Machine-learning estimates, not calculations

| crystal | functional | remark | result |
|---|---|---|---|
| ZrRu(110) [Pm-3m]/BaMg2Bi2(10-11) [P-3m1] interface | estimated r²SCAN+rVV10 | this method failed a lab check: work of separation | work of interfacial separation 1.65 J m-2 |
| Fm-3m Ir(111) on I4/mcm Zr2Si(101) | estimated r²SCAN+rVV10 | - | work of interfacial separation 4.9 J m-2 |
| AlB2(0001) [P6/mmm]/SiC(110) [F-43m] interface | estimated r²SCAN+rVV10 | this method failed a lab check: work of separation | work of interfacial separation 2.91 J m-2 |
| MoP(10-10) [P-6m2]/CdTe(111)A [F-43m] interface | estimated r²SCAN+rVV10 | this method failed a lab check: work of separation | work of interfacial separation 0.65 J m-2 |
| Au(111) [Fm-3m]/NbP(001) [I4_1md] interface | estimated r²SCAN+rVV10 | - | work of interfacial separation 3.53 J m-2 |
| Zr5Al3C(10-10) [P6_3/mcm]/Co2Si(101) [Pnma] interface | estimated r²SCAN+rVV10 | - | work of interfacial separation 4.26 J m-2 |
| P63mc ZnO(11-20) on I4/mmm K2HgO2(001) | estimated r²SCAN+rVV10 | - | work of interfacial separation 0.89 J m-2 |
| WC(10-10) [P-6m2]/HfO2(001) [P4_2/nmc] interface | estimated r²SCAN+rVV10 | this method failed a lab check: work of separation | work of interfacial separation 1.11 J m-2 |
| Hf2Te(001) [C2/m]/Nb5Te4(110) [I4/m] interface | estimated r²SCAN+rVV10 | - | work of interfacial separation 1.42 J m-2 |
| Cr(110) on BeAl2O4(101) (olivine structure) | estimated r²SCAN+rVV10 | this method failed a lab check: a work of adhesion's change between two substrates | work of separation (WoS) 1.57 J m-2 |
| PtGe2(101) [Pnnm]/Ta5B6(010) [Cmmm] interface | estimated r²SCAN+rVV10 | - | work of interfacial separation 3.46 J m-2 |
| Pmmn Cu3Ge(001) on P-3m1 PtTe2(0001) | estimated r²SCAN+rVV10 | - | work of interfacial separation 1.05 J m-2 |
| Au(111) [Fm-3m]/Y3TaO7(100) [C222_1] interface | estimated r²SCAN+rVV10 | this method failed a lab check: work of separation | work of interfacial separation 0.71 J m-2 |
| LaRu2(100) [Fd-3m]/Ge(100) [Fd-3m] interface | estimated r²SCAN+rVV10 | this method failed a lab check: work of separation | work of interfacial separation 2.93 J m-2 |
| Fm-3m K2Te(110) on Pnma SrZnO2(001) | estimated r²SCAN+rVV10 | - | work of interfacial separation 0.91 J m-2 |
| TaO2(110) [P4_2/mnm]/ZrS2(0001) [P-3m1] interface | estimated r²SCAN+rVV10 | this method failed a lab check: work of separation | work of interfacial separation 0.49 J m-2 |